Machine-learning estimates, not calculations

At the ML-r2SCAN+rVV10 level, P6/mmm BaAg5(0001)/P4_2/ncm AuBr(001) (remark: this method failed a lab check: work of separation) shows an interface separation energy of 1.35 J/m2.
According to ML-r2SCAN+rVV10, R-3m Ti8C5(01-12)/Imm2 Cu2SnTe3(010) has an interface separation energy of 1.7 J/m2.
At the ML-r2SCAN+rVV10 level, P6_3/mmc VP(10-10)/Fm-3m ZrN(100) shows an interface separation energy of 1.93 J/m2.
At the ML-r2SCAN+rVV10 level, Fd-3m HfW2(100)/I4/mmm Mn2Au(001) shows an interface separation energy of 4.51 J/m2.
According to ML-r2SCAN+rVV10, P2_13 CoSi(111)/P6_3/mmc Sc2O2S(0001) (remark: this method failed a lab check: work of separation) has an interface separation energy of 2.01 J/m2.
At the ML-r2SCAN+rVV10 level, P6_3mc AlN(11-20)/P2/c InNbO4(010) shows an interface separation energy of 2.82 J/m2.
At the ML-r2SCAN+rVV10 level, I4/mmm ZrAl3(001) on I4/mmm KrF2(101) (remark: this method failed a lab check: work of separation) shows an interface separation energy of 5.93 J/m2.
According to ML-r2SCAN+rVV10, Pnma SrRuO3(100) on Pnma YScO3(001) (remark: this method failed a lab check: work of separation) has an interface separation energy of 3.34 J/m2.
According to ML-r2SCAN+rVV10, P4/nmm ZrS(001)/Pm-3m KZnF3(110) (remark: this method failed a lab check: work of separation) has an interface separation energy of 0.76 J/m2.
According to ML-r2SCAN+rVV10, P-3m1 La2O3(0001)/R-3m B6O(10-11) has an interface separation energy of 2.68 J/m2.
At the ML-r2SCAN+rVV10 level, Fm-3m TbTe(100)/Fm-3m Pb(100) shows an interface separation energy of 0.74 J/m2.
At the ML-r2SCAN+rVV10 level, C2/m Nb6C5(11-1) on P63/mmc NiAs(10-11) shows an interface separation energy of 3.25 J/m2.
At the ML-r2SCAN+rVV10 level, Pnma Ir2Si(100) on I41/amd In2S3(001) (remark: this method failed a lab check: work of separation) shows an interface separation energy of 1.9 J/m2.
At the ML-r2SCAN+rVV10 level, Im-3m Li(110) on I4/mmm La2O2Te(101) (remark: this method failed a lab check: work of separation) shows an interface separation energy of 0.79 J/m2.
According to ML-r2SCAN+rVV10, Pm-3m Ti3InN(100)/Pm-3m PdCu3(100) has an interface separation energy of 3.51 J/m2.
According to ML-r2SCAN+rVV10, Ta2C(0001) covered by Pb(111) (remark: this method has passed no lab check, and failed one on pairs that react) has a work of interfacial separation per unit area of 2.69 J/m2.